Compound & Space group & Theory & Remark & Result \\
\hline
Sc7Ge(110) & Pm-3 & ML-RPBE & - & DFT-RPBE adsorption energy E_ads of H -1.0 eV \\
glassy Al-doped ZrO2 (5 cation % Al) & - & ML-r²SCAN with HSE06's shift & a learned potential made the glass; this method failed a lab check & predicted Tauc gap 5.1 eV \\
BaMnO2(10-10) & P3_121 & ML-DFT-r2SCAN & - & surface energy per unit area 0.9 J/m² \\
glassy As6SbSe3 & - & ML-r²SCAN+D3 & a learned potential made the glass & predicted electronic band gap ignoring tail states 1.4 eV \\